Estimates from a network trained on simulations:

[ML-DFT-r2SCAN] IrNi2Mn3As3 [Amm2]: ω_p = 2.37 eV
[ML-DFT-r2SCAN] AlMn3Ti2 [Pmn2_1]: ω_p = 1.99 eV
[ML-DFT-r2SCAN] Ta2Pa4B2SbO18 [P4/mmm]: ω_p = 0.96 eV
[ML-DFT-r2SCAN] InZn6Al8YSr3 [P4mm]: ω_p = 4.21 eV
[ML-DFT-r2SCAN] Rh2CoFe5 [Pmn2_1]: ω_p = 4.88 eV
[ML-r2SCAN+rVV10] MoLa3As5 [P1]: ω_p = 1.36 eV
[ML-DFT-r2SCAN] Co3CrSb4 [Pm]: ω_p = 2.54 eV
[ML-DFT-r2SCAN] In3Ni2La2 [C2/m]: ω_p = 3.37 eV